# Approximate values from a learned model (not first-principles results)

Within ML-DFT-r2SCAN, rhombohedral Sm₄Ge₃S₁₂ (R3c) is found to have a bulk modulus K of 61 GPa.